Learned estimates of DFT results for materials that may not exist

ML-DFT (r2SCAN) gives Sc4O4S3 (Amm2) a r2SCAN electronic dielectric constant of 7.2.
an ML model of the study of adsorption in HSE06+D4 (starting from r²SCAN's structures) gives the (10-14) surface of DyZrN2 (R-3m) an adsorption energy ΔE_S calculated with HSE06+D4 of -1.5 eV.
ML-hybrid DFT (HSE06) predicts that oxygen-site fluorine in ZnVO3 (R-3, no. 148) (remark: further charges may be stable) has a (0/+) thermodynamic transition level above the valence band edge of 1.4 eV.
ML-r²SCAN with HSE06 band edges gives oxygen-site fluorine in pectolite (NaCa2Si3O8(OH)) (Δμ at the growth limit of lowest defect ΔH_f) (remark: further charges may be stable) a formation energy ΔE_f with the Fermi level at the center of the bandgap of 1.5 eV.
ML-r²SCAN+rVV10 predicts that amorphous Co51Ti28Si14Zn7 oxide (remark: a learned potential made the glass) has a material density of 4.4 g/cc.
ML-DD-RSH-CAM predicts that interstitial beryllium in ordered BeTe0.75Se0.25 (P-4m2, no. 115) (remark: further charges may be stable) has a (0/+) thermodynamic transition level above the valence band edge of 2.0 eV.
ML-DFT (r2SCAN) gives Pd5CuZn3 (P-31m, no. 162) a shear elastic modulus of 53 GPa.
ML-r²SCAN+rVV10 gives I4/mcm Zr2Ni(110) on Cmcm KCuO2(010) (remark: this method failed a lab check) an interfacial work of separation of 4.2 J/m².
ML-r²SCAN+rVV10 with HSE06 band edges gives Al(111) on CaTiO3(100) (orthorhombic perovskite structure) an electron injection barrier of 0.0 eV.
ML-DFT (r2SCAN) predicts that Mo2RhIr5 (Amm2, no. 38) has a B_0 of 353 GPa.
ML-r²SCAN+rVV10 predicts that C17H14Y2O4 (I-42m, no. 121) has an electron band mass of 4 m_0.
ML-r²SCAN, quasi-harmonic to first order gives YScCuBi2Au (Cm, no. 8) a mean linear thermal expansion coefficient at room temperature from r2SCAN of 14 ppm/K.
ML-r²SCAN+rVV10 predicts that amorphous 72.4Al2O3·17.2SrO·10.3GeO2 (remark: a learned potential made the glass) has a formation energy per atom of -3.1 eV per atom.
ML-DFT (r2SCAN) predicts that Au dissolved in Cu at 700 K has a grain boundary segregation free energy of -0.3 eV.
ML-r²SCAN+U gives Ba2AlPaO6 (Fm-3m, no. 225) an electron band mass of 23 m_0.
an ML model of a dielectric-dependent hybrid + spin-orbit coupling predicts that β-Al0.5Ga1.5O3/β-Al0.75In0.5Ga0.75O3 on β-Al1.25In0.25Ga0.5O3(−201) (remark: this method failed a lab check) has a CBO (β-Al0.75In0.5Ga0.75O3 relative to β-Al0.5Ga1.5O3) of -0.2 eV.